A fitted model's guesses (not simulated directly).

We ran ML-r2SCAN+rVV10 with HSE06 band edges on the Pt(100)/Si₂N₂O(110) contact (remark: this method failed a lab check) and found that its Schottky barrier to the conduction band is 4.5 eV.